# ML estimates for known or invented materials

crystal; symmetry; case; theory; result
C₁₀H₁₈AuN₃O₆; P1̄; -; ML-r²SCAN+rVV10 shifted to the HSE06 gap; refractive index in the long-wavelength limit 1.70
Cr₂CuF₁₁; P1̄; -; ML-DFT (r2SCAN); spin-orbit-corrected formation energy per atom -2.36 eV per atom
Na2BeGeSe2S2; Fmm2; -; ML-DFT (r2SCAN); m* (hole polaron) 1.46 m₀
BaSe2O5; P-1; at 300 K; ML-DFT (r2SCAN); CV 1.89 MJ/(m³ K)